compound	method	remark	work of separation per unit area [J/m²]
WP₂(010) [Cmc2₁] on top of GaN(0001)A [P6₃mc]	ML-r2SCAN+rVV10	this method failed a lab check	2.47
Fm-3m Pt(111) on Pmc21 AlGaN2(010) [wurtzite (10-10)]	ML-r2SCAN+rVV10	this method failed a lab check	2.74
SiO₂(110) [I4̄2d] on top of Hf₂Ge(112) [I4/mcm]	ML-r2SCAN+rVV10	this method failed a lab check	2.70
Im-3m Cr(100) on P4132 Nb3Al2C(100)	ML-r2SCAN+rVV10	this method failed a lab check	3.88
Ibam V6Si5(011) on Pnnm Pd2B(110), fit 2	ML-r2SCAN+rVV10	this method failed a lab check	3.37
InBi(001) [P4/nmm] on top of Cu₂GeS₃(010) [Cc]	ML-r2SCAN+rVV10	this method failed a lab check	0.41
TiN(100) [Fm3̄m] on top of GdScO₃(001) [Pnma]	ML-r2SCAN+rVV10	this method failed a lab check	1.67
GeS(001) [Pnma] on top of PbTiO₃(110) [Pm3̄m]	ML-r2SCAN+rVV10	this method failed a lab check	0.55